Surrogate-model predictions

At the ML-r²SCAN+rVV10 level, lead(001)/FeSi-structured cobalt monosilicide (110) (remark: this method has passed no lab check, and failed one on pairs that react) shows a W_sep of 1.3 J m-2.
At the ML-r²SCAN+rVV10 level, the cubic zirconia(111)/rhombohedral Bi2Te2Se(0001) interface shows a W_sep of 0.3 J m-2.
According to ML-r²SCAN+rVV10, P-3m1 ZrS2(0001) on Fdd2 PtF4(110) has a W_sep of 0.2 J m-2.
According to ML-r²SCAN+rVV10, the cubic LaRh2(111)/cubic lithium telluride (110) interface (remark: this method failed a lab check: work of separation) has a W_sep of 1 J m-2.
According to ML-r²SCAN+rVV10, the C15 HfMo2(111)/cubic K2Pt(111) interface (remark: this method failed a lab check: work of separation) has a W_sep of 2.2 J m-2.
According to ML-r²SCAN+rVV10, cerium(001)/Ta-terminated 211 MAX-structured Ta2AlC(0001) (remark: this method has passed no lab check, and failed one on pairs that react) has a W_sep of 3.5 J m-2.
At the ML-r²SCAN+rVV10 level, the cubic sodium sulfide (111)/rhombohedral bismuth triiodide (0001) interface shows a W_sep of 0.3 J m-2.
At the ML-r²SCAN+rVV10 level, the rhombohedral antimony(0001)/fcc palladium(111) interface shows a W_sep of 2.2 J m-2.
At the ML-r²SCAN+rVV10 level, the tetragonal pentatantalum trisilicide (110)/rock-salt indium monotelluride (110) interface shows a W_sep of 2.4 J m-2.
According to ML-r²SCAN+rVV10, the trigonal Co2AlSi2(01-11)/cubic yttrium monoselenide (100) interface has a W_sep of 1.7 J m-2.
According to ML-r²SCAN+rVV10, the orthorhombic vanadium monoboride (111)/cubic gallium antimonide (110) interface (remark: this method failed a lab check: work of separation) has a W_sep of 1.9 J m-2.
According to ML-r²SCAN+rVV10, the fcc aluminum(111)/tetragonal zirconium monosulfide (001) interface has a W_sep of 0.7 J m-2.
According to ML-r²SCAN+rVV10, the orthorhombic Ag2BaSnSe4(010)/trigonal CaZn2As2(0001) interface has a W_sep of 0.5 J m-2.
At the ML-r²SCAN+rVV10 level, Os(0001) on LaInO3(010) (orthorhombic perovskite structure) (remark: this method failed a lab check: a work of adhesion's change between two substrates) shows a W_sep of 2.4 J m-2.
At the ML-r²SCAN+rVV10 level, the hexagonal PtSn(10-11)/rock-salt protactinium nitride (111) interface shows a W_sep of 3.8 J m-2.
According to ML-r²SCAN+rVV10, the hexagonal zirconium diboride (10-11)/hexagonal nickel nitride (10-11) interface has a W_sep of 4.2 J m-2.
At the ML-r²SCAN+rVV10 level, Fm-3m Rb2PbCl6(110) on P-4m2 InGaAs2(100) [zincblende (110)] shows a W_sep of 0.8 J m-2.
At the ML-r²SCAN+rVV10 level, I41/amd Sn(110) on I4/mmm Ba2ZnN2(101) (remark: this method failed a lab check: work of separation) shows a W_sep of 0.6 J m-2.
According to ML-r²SCAN+rVV10, P63/mmc Lu(10-11) on P42/nmc ZrO2(101) (remark: this method failed a lab check: work of separation) has a W_sep of 2.5 J m-2.
According to ML-r²SCAN+rVV10, Pnma Cr3C(010) on I4/mcm Ta2Si(112) has a W_sep of 6.3 J m-2.
According to ML-r²SCAN+rVV10, the hexagonal manganese bismuth (10-10)/rutile cobalt(II) fluoride (101) interface (remark: this method failed a lab check: work of separation) has a W_sep of 0.9 J m-2.
According to ML-r²SCAN+rVV10, the hexagonal titanium(0001)/monoclinic tantalum diarsenide (10-1) interface has a W_sep of 3.9 J m-2.
According to ML-r²SCAN+rVV10, the α-Ti3SiC2(0001)/orthorhombic Nb2B3(010) interface has a W_sep of 4.2 J m-2.
According to ML-r²SCAN+rVV10, Pm-3m RuAl(100) on Pm-3m Ti3AlC(100) has a W_sep of 7.2 J m-2.